Machine-learning estimates, not calculations

crystal; case; method; binding energy of the pair in charge state +3 [eV]
low quartz (SiO2); Se on O's site next to Te on O's site; ML-HSE06; 0.4